Note: every value here is a machine-learned estimate of the named method's result; none was calculated or measured. Some random noise has been added.

For a system consisting of one C atom in an interstitial position directly beside the Na_i defect in CeO2 (Fm-3m) (remark: all defects neutral), the ML-estimated HSE06 pair binding energy is 2.46 eV.
The ML-estimated HSE06 prediction for the binding energy (cost of moving the two defects far apart, all species neutral) of an interstitial Mn atom in the first coordination shell of a single Co interstitial in InP is 1.8 eV.
For interstitial Cr and one W atom in an interstitial position side by side in bulk 2H-WS2, the pair stabilization energy (energy saved by combining two neutral defects into a neutral complex) at the ML-estimated HSE06 level of theory is 1.3 eV.
ML-estimated HSE06 predicts the binding energy (energy released when two neutral defects form a neutral pair) for the nearest-neighbour configuration of a single Co interstitial and the Al-on-Ga substitution in crystalline InGaZnO4, with Ga and Zn ordered in rows to be about 0.9 eV.
